Estimated by a model fitted to DFT

When SmRh(100) deposited on BaAgSb(10-10) is calculated with surrogate r2SCAN+rVV10 (remark: this method failed a lab check: work of separation), the work of separation is 1.69 J/m².
We ran surrogate r2SCAN+rVV10 on Pm-3n Cr3Si(100) on P-62m TaN(11-20) and found that its work of separation is 3.1 J/m².
We ran surrogate r2SCAN+rVV10 on GdTaO<sub>4</sub>(001) deposited on cubic ZnS(100) and found that its work of separation is 1.31 J/m².
We ran surrogate r2SCAN+rVV10 on TlCl(110) deposited on Ta<sub>3</sub>N<sub>5</sub>(001) and found that its work of separation is 1.04 J/m².
When FeNi<sub>3</sub>(111) deposited on c-BN(111)B is calculated with surrogate r2SCAN+rVV10 (remark: this method failed a lab check: work of separation), the work of separation is 3.07 J/m².
We ran surrogate r2SCAN+rVV10 on P6/mmm ZrB2(11-20) on Fm-3m BaO(100) (remark: this method failed a lab check: work of separation) and found that its work of separation is 1.49 J/m².
We ran surrogate r2SCAN+rVV10 on HfSi(001) deposited on Y<sub>3</sub>Ge<sub>4</sub>(001) and found that its work of separation is 2.1 J/m².
We ran surrogate r2SCAN+rVV10 on ZrRh<sub>3</sub>(110) deposited on Cu(110) and found that its work of separation is 3.72 J/m².
When Rh(110) deposited on PdGa(100) is calculated with surrogate r2SCAN+rVV10, the work of separation is 3.53 J/m².
When LaOBr(001) deposited on AlInP<sub>2</sub>(112) [zincblende (110)] is calculated with surrogate r2SCAN+rVV10, the work of separation is 0.33 J/m².
When Pnma ZrGe(010) on P-3m1 Ta2C(0001) is calculated with surrogate r2SCAN+rVV10, the work of separation is 3.81 J/m².
We ran surrogate r2SCAN+rVV10 on Ca<sub>2</sub>ZnN<sub>2</sub>(001) deposited on PtS(110) and found that its work of separation is 1.27 J/m².
When SrNb<sub>2</sub>O<sub>6</sub>(010) deposited on CdTe(110) is calculated with surrogate r2SCAN+rVV10, the work of separation is 0.37 J/m².
When Cmcm NiB(110) on R-3m NaYS2(10-14) is calculated with surrogate r2SCAN+rVV10 (remark: this method failed a lab check: work of separation), the work of separation is 1.65 J/m².
When the PbO(001)/Rh(001) interface is calculated with surrogate r2SCAN+rVV10 (remark: this method failed a lab check: a work of adhesion's change between two substrates), the work of separation is 1.42 J/m².
We ran surrogate r2SCAN+rVV10 on PtSi(101) deposited on fcc Co(100) and found that its work of separation is 3.6 J/m².
We ran surrogate r2SCAN+rVV10 on Ni<sub>3</sub>Si(110) deposited on GeAsSe(001) (remark: this method failed a lab check: work of separation) and found that its work of separation is 2 J/m².
We ran surrogate r2SCAN+rVV10 on Re(0001) deposited on YB<sub>12</sub>(100) and found that its work of separation is 4.78 J/m².
We ran surrogate r2SCAN+rVV10 on TmIn<sub>3</sub>(100) deposited on In(101) and found that its work of separation is 1.51 J/m².
When P63/mmc Tl(10-10) on Im-3m Mo(111) is calculated with surrogate r2SCAN+rVV10, the work of separation is 2.22 J/m².
When Pt<sub>3</sub>Ge(112) deposited on Bi<sub>2</sub>O<sub>2</sub>Se(103) is calculated with surrogate r2SCAN+rVV10 (remark: this method failed a lab check: work of separation), the work of separation is 1.46 J/m².
We ran surrogate r2SCAN+rVV10 on Pt<sub>3</sub>Si(10-1) deposited on Mg<sub>2</sub>Si(110) (remark: this method failed a lab check: work of separation) and found that its work of separation is 2.87 J/m².
We ran surrogate r2SCAN+rVV10 on Ta<sub>2</sub>Ni(110) deposited on Ta(110) and found that its work of separation is 5.1 J/m².
When P-6m2 TaN(10-11) on P63mc InN(11-20) is calculated with surrogate r2SCAN+rVV10 (remark: this method failed a lab check: work of separation), the work of separation is 3.71 J/m².
We ran surrogate r2SCAN+rVV10 on P63/mmc Pt2B(0001) on R-3c GaF3(10-14) (remark: this method failed a lab check: work of separation) and found that its work of separation is 0.62 J/m².
We ran surrogate r2SCAN+rVV10 on Be(0001) on WB(110) (α-MoB structure) (remark: this method has passed no lab check, and failed one on pairs that react) and found that its work of separation is 3.22 J/m².
When V<sub>3</sub>B<sub>4</sub>(001) deposited on Ba<sub>3</sub>SnO(110) is calculated with surrogate r2SCAN+rVV10, the work of separation is 1.3 J/m².
When AlP(100) deposited on La<sub>2</sub>Sn<sub>2</sub>O<sub>7</sub>(100) is calculated with surrogate r2SCAN+rVV10, the work of separation is 4.32 J/m².
We ran surrogate r2SCAN+rVV10 on TaN(10-11) [P-6m2] deposited on Co<sub>2</sub>FeAl(110) and found that its work of separation is 4.19 J/m².
When Ta<sub>2</sub>Ni(110) deposited on PrB<sub>6</sub>(111) is calculated with surrogate r2SCAN+rVV10, the work of separation is 3.98 J/m².
When YF<sub>3</sub>(010) deposited on BaCeO<sub>3</sub>(001) is calculated with surrogate r2SCAN+rVV10, the work of separation is 1.25 J/m².
We ran surrogate r2SCAN+rVV10 on NbIr<sub>3</sub>(100) deposited on CuSbS<sub>2</sub>(001) (remark: this method failed a lab check: work of separation) and found that its work of separation is 2.67 J/m².